SrCa6Ge3As4P2 (P1, triclinic) by ML-r2SCAN meta-GGA -> specific isochoric heat capacity cv at T = 298 K 0.413 J/g·K
ordered Hg0.5Zn0.5S (R3m, rhombohedral) by ML-r2SCAN+rVV10 -> vibrational contribution to the free energy at 1000 K -429 meV/atom
SrRh2SiP (I4mm, tetragonal) by ML-r2SCAN meta-GGA -> spectral reflectance R(λ) at 650 nm 49.2 %
Ru3Rh4Al (R-3m, rhombohedral) by ML-r2SCAN meta-GGA -> spectral reflectance R(λ) at 450 nm 72.4 %